Estimated by a model fitted to DFT

monoclinic HfO2 [P21/c], Sn_Hf-K_i pair
functional: ML-HSE06
pair binding energy (Sn_Hf(0) + K_i(+1) → Sn_Hf–K_i(+1)): 0.22 eV

4H-SiC, interstitial N and the Sc_Si substitutional defect on neighbouring sites
functional: ML-predicted HSE06
remark: shallow levels aren't counted
energy of the +2/+1 transition above the valence band top: 0.12 eV